Estimated by a model fitted to DFT

estimated HSE06 predicts that C on O's site next to interstitial Cr in HfZrO4 (Pc) (an ordered alloy) has an E_bind ((C_O–Cr_i)′′ from C_O′′ + Cr_i^{×}, isolated defects minus complex) of 0.83 eV.
ML-estimated HSE06 gives Li incorporated on the Al sublattice paired with Ge incorporated on the Al sublattice (LiAl–GeAl) in sapphire (Al2O3) an E_bind (E_F at the VBM, isolated defects minus complex) of -0.21 eV.
estimated HSE06 predicts that Si incorporated on the N sublattice paired with O incorporated on the N sublattice (SiN–ON) in hexagonal GaN has an E_bind ((O_N–Si_N)^{×} from O_N^{•} + Si_N′, isolated defects minus complex) of 0.51 eV.
ML-estimated HSE06 gives the In vacancy paired with Y incorporated on the In sublattice (VIn–YIn) in bixbyite In2O3 an E_bind ((Y_In–V_In)^{•} from Y_In^{×} + V_In^{•}, isolated defects minus complex) of 0.35 eV.
surrogate HSE06 predicts that the Cl interstitial paired with Al incorporated on the Sr sublattice (Cl_i–Al_Sr) in tetragonal SrTiO3 has an E_bind ((Al_Sr–Cl_i)^{•} from Al_Sr^{•} + Cl_i^{×}, isolated defects minus complex) of 0.52 eV.
surrogate HSE06 gives Ti on Ge's site next to interstitial Na in α-quartz GeO2 (P3121) an E_bind ((Ti_Ge–Na_i)′ from Ti_Ge^{×} + Na_i′, isolated defects minus complex) of 0.53 eV.
surrogate HSE06 gives In incorporated on the Zr sublattice paired with As incorporated on the O sublattice (InZr–AsO) in monoclinic ZrO2 (P2_1/c) an E_bind ((As_O–In_Zr)^{••••••} from As_O^{•••••••} + In_Zr′, isolated defects minus complex) of 1.96 eV.
surrogate HSE06 gives the Cl interstitial paired with Sb incorporated on the Sn sublattice (Cl_i–Sb_Sn) in rutile SnO2 an E_bind ((Sb_Sn–Cl_i)^{••} from Sb_Sn^{•} + Cl_i^{•}, isolated defects minus complex) of -0.41 eV.
ML-HSE06 predicts that substitutional Cl paired with substitutional Bi (ClC–BiC) in cubic diamond (C) has an E_bind ((Bi_C–Cl_C)^{•••} from Bi_C^{•} + Cl_C^{••}, isolated defects minus complex) of -0.82 eV.
ML-HSE06 predicts that Ge on Si's site next to Mg on Si's site in HfSiO4 (I41/amd) has an E_bind (neutral pair from neutral constituents, isolated defects minus complex) of 0.19 eV.
ML-HSE06 predicts that the O vacancy paired with Sn incorporated on the Y sublattice (VO–SnY) in cubic Y2O3 (Ia-3) has an E_bind ((Sn_Y–V_O)^{•} from Sn_Y^{•} + V_O^{×}, isolated defects minus complex) of 1.46 eV.
estimated HSE06 predicts that the Cu interstitial paired with substitutional F (Cu_i–F_Si) in diamond cubic Si (Fd-3m) has an E_bind (E_F at the CBM, isolated defects minus complex) of 1.67 eV.
estimated HSE06 gives Mn incorporated on the Mo sublattice paired with Ba incorporated on the Mo sublattice (MnMo–BaMo) in 2H-MoS2 an E_bind (neutral pair from neutral constituents, isolated defects minus complex) of 0.98 eV.
surrogate HSE06 predicts that the Co interstitial paired with Bi incorporated on the Si sublattice (Co_i–Bi_Si) in 4H-SiC has an E_bind ((Bi_Si–Co_i)^{••} from Bi_Si^{•} + Co_i^{•}, isolated defects minus complex) of -0.42 eV.
ML-predicted HSE06 predicts that F incorporated on the O sublattice paired with C incorporated on the O sublattice (FO–CO) in hexagonal La2O3 (P-3m1) has an E_bind ((C_O–F_O)^{•••} from C_O^{••} + F_O^{•}, isolated defects minus complex) of -0.18 eV.
ML-predicted HSE06 gives Ge incorporated on the In sublattice paired with Cu incorporated on the Ga sublattice (GeIn–CuGa) in CuAu-type InGaAs2 (ordered alloy phase) an E_bind (E_F at the CBM, isolated defects minus complex) of 0.55 eV.